Within ML-r2SCAN+U+rVV10, NH4Co(HCO2)Br2 (C2/c, #15) is found to have a magnon bandwidth of 2.5 meV. Within ML-r2SCAN, Sr3AlPt2 (P4/mmm, #123) is found to have a longitudinal sound velocity vL of 3.2 km/s.